Properties predicted by machine learning for materials that may not exist.

When TlVW2O8 (space group P-3m1) is calculated with ML-r2SCAN+U+rVV10, the energy of formation is -2.08 eV/atom.
When Hf3ZrNb10C10 (space group P-1) is calculated with ML-r2SCAN, the energy of formation is -0.78 eV/atom.
We ran ML-r2SCAN+U+rVV10 on Cr2H18Br3N6Cl3 (space group P-1) and found that its energy of formation is -0.66 eV/atom.
We ran ML-r2SCAN on Sr2Li3LaAl4 (space group P-4m2) and found that its energy of formation is -0.18 eV/atom.
We ran ML-r2SCAN+U on Ba2Mn2TiSn2O9(PO4) (space group P-1) and found that its energy of formation is -2.58 eV/atom.
We ran ML-r2SCAN+rVV10 on defect chalcopyrite MgGa2Se4 and found that its energy of formation is -0.92 eV/atom.
When LuCrO4 (space group I4122) is calculated with ML-r2SCAN+U+rVV10, the energy of formation is -2.78 eV/atom.
We ran ML-r2SCAN+U on Ba6Fe7Bi6O27 (space group P3m1) and found that its energy of formation is -1.96 eV/atom.
We ran ML-r2SCAN on Hf3U8Nb3As8P8 (space group Cmmm) and found that its energy of formation is -1.17 eV/atom.
When WHfSnO7 (space group P-1) is calculated with ML-r2SCAN+rVV10, the energy of formation is -2.64 eV/atom.
When K2CrH5 (space group P4/mmm) is calculated with ML-r2SCAN, the energy of formation is -0.24 eV/atom.
We ran ML-PBEsol on ScTi3GaGe2Sb4 (space group Cmmm) and found that its energy of formation is -0.55 eV/atom.
We ran ML-r2SCAN+rVV10 on Be3Sb4 (space group C2221) and found that its energy of formation is 0.07 eV/atom.
When Nb2Mn3Ru (space group P63/mmc) is calculated with ML-r2SCAN, the energy of formation is -0.13 eV/atom.
When KBBr2 (space group Cmcm) is calculated with ML-r2SCAN+rVV10, the energy of formation is -1.05 eV/atom.
When Y6Ga5Zn (space group P2/m) is calculated with ML-r2SCAN, the energy of formation is -0.60 eV/atom.
When YTlHfS4 (space group P4122) is calculated with ML-HSE06, the energy of formation is -1.66 eV/atom.
We ran ML-r2SCAN+rVV10 on Ga7Se2BrCl7O7 (space group P2) and found that its energy of formation is -1.50 eV/atom.
When Zn4In2Te5 (space group I41/amd) is calculated with ML-r2SCAN+rVV10, the energy of formation is -0.40 eV/atom.
We ran ML-r2SCAN on NaAgAl2S4 (space group I-4) and found that its energy of formation is -1.15 eV/atom.
When CaAsO3 (space group Cmcm) is calculated with ML-r2SCAN, the energy of formation is -2.09 eV/atom.
We ran ML-r2SCAN on SiNi3Ge4Ir3W6 (space group C2/m) and found that its energy of formation is -0.14 eV/atom.
When K3Pt4Cd4 (space group I-43m) is calculated with ML-r2SCAN, the energy of formation is -0.25 eV/atom.
When Ti5Hf2Zn2C6 (space group P-3m1) is calculated with ML-r2SCAN, the energy of formation is -0.84 eV/atom.